Ba4AsN(10-1) surface in P2/m by ML-DFT (r2SCAN) => work function Φ 2.33 eV
NiAl2Te4(10-11) surface in R-3m, from the bulk band edges by ML-r2SCAN+rVV10 => ionization potential 5.00 eV
tetragonal HfSiS(001) deposited on tetragonal Ba2ZrO4(001) by ML-r2SCAN+rVV10 (remark: this method failed a lab check) => work of separation (WoS) 0.39 J/m2
NaHoSe2(10-14) surface in R-3m, from the bulk band edges by ML-hybrid DFT (HSE06) (remark: 4f levels left out) => ionization potential 5.50 eV
hexagonal CuS(0001) deposited on rhombohedral Al6Ge5(10-11) by ML-r2SCAN+rVV10 (remark: this method failed a lab check) => work of separation (WoS) 1.97 J/m2
Pm-3m BaSnO3(100) on R3m Sb2TeSe2(0001) by ML-r2SCAN+rVV10 with HSE06 band edges => band offset VBM(film) − VBM(substrate) -1.30 eV
Tl3SbS4 in Pnma by ML-r2SCAN+rVV10 => electron effective mass 0.69 m₀
a-Hf–Y–Zr–O (20.8 at.% Hf, 7.6 at.% Y, 6.2 at.% Zr and 65.4 at.% O) by ML-r2SCAN+rVV10 (remark: a learned potential made the glass) => formation energy per atom -3.76 eV per atom
a-GaGeTeSe (atomic ratio Ga:Ge:Te:Se = 11:20:55:14) by ML-r2SCAN+D3 (remark: a learned potential made the glass) => formation energy per atom -0.09 eV per atom
Y2PtSi2 in C2/m by ML-DFT (r2SCAN) => bulk modulus 112 GPa
a-Y–Si–Al–O (17.5 at.% Y, 14.1 at.% Si, 5.6 at.% Al and 62.8 at.% O) by ML-DFT (r2SCAN) (remark: a learned potential made the glass) => estimated electronic gap counting tail states 4.57 eV
Ba2InSbTe5 in P21 by ML-r2SCAN+rVV10 => hole mass 0.78 m₀
Y5F7 in C2/m, (31-1) surface by ML-DFT (r2SCAN) => surface formation energy 0.53 J/m2
LaZn4 on CdSe(0001) by ML-DFT (r2SCAN) => interfacial energy -1.06 J/m2
body-centered tetragonal In(101) deposited on cubic CoAl2O4(100) by ML-r2SCAN+rVV10 (remark: this method failed a lab check) => work of separation (WoS) 1.24 J/m2
filled skutterudite NdPt4Ge12 by ML-r2SCAN, quasi-harmonic to first order => r2SCAN-calculated average linear thermal expansivity at room temperature 10.6 ×10⁻⁶ K⁻¹